Output of a DFT surrogate for real and hypothetical materials (not simulated directly):

## Ca<sub>2</sub>Mo<sub>2</sub>Hf<sub>4</sub>N<sub>7</sub> in P-1, No. 2
ML-r2SCAN results
estimated bandgap: 0.0 eV

## Mg3HfB4 in P4/mmm
ML-r2SCAN+rVV10 results
estimated bandgap: 0.0 eV